ML estimates for possibly hypothetical materials (not first-principles results)

At the ML-r²SCAN+rVV10 and r²SCAN level, Al1 Sb1 Te3 in R3m, #160 shows a largest longitudinal piezoelectric charge coefficient of 62.5 pC/N.